Machine-learning estimates, not calculations

estimated r²SCAN+rVV10 run on SrO₂(001) deposited on tetragonal HfO₂(100) finished: work of interfacial separation = 1.37 J m-2
estimated r²SCAN+rVV10 run on cubic CdS(110) deposited on RbI(110) finished: work of interfacial separation = 0.34 J m-2
estimated r²SCAN+rVV10 run on Pm-3m ZrIr3(111) on Fm-3m CeO2(110) (remark: this method failed a lab check: work of separation) finished: work of interfacial separation = 1.79 J m-2
estimated r²SCAN+rVV10 run on WB₂(0001) deposited on BaAu₂O₄(110) (remark: this method failed a lab check: work of separation) finished: work of interfacial separation = 3.94 J m-2
estimated r²SCAN+rVV10 run on Mo₂N(100) deposited on Hf₅Ge₃(101̄0) finished: work of interfacial separation = 3.96 J m-2
estimated r²SCAN+rVV10 run on NiSb₂(010) deposited on LaMg(100) finished: work of interfacial separation = 2.97 J m-2
estimated r²SCAN+rVV10 run on Pm-3n V3Sb(110) on Fm-3m BaO(100) (remark: this method failed a lab check: work of separation) finished: work of interfacial separation = 1.93 J m-2
estimated r²SCAN+rVV10 run on ThTe(111) deposited on ZrNi₃(0001) finished: work of interfacial separation = 3.52 J m-2
estimated r²SCAN+rVV10 run on BeO(112̄0) deposited on PbTe(110) finished: work of interfacial separation = 0.41 J m-2
estimated r²SCAN+rVV10 run on I4/mmm MoSi2(001) on P63/mmc Ti2InN(10-10) finished: work of interfacial separation = 2.12 J m-2
estimated r²SCAN+rVV10 run on CuAl(112̄) deposited on CuTe(001) finished: work of interfacial separation = 0.73 J m-2
estimated r²SCAN+rVV10 run on Pm-3m YPt3(111) on Immm CsS(010) (remark: this method failed a lab check: work of separation) finished: work of interfacial separation = 1.34 J m-2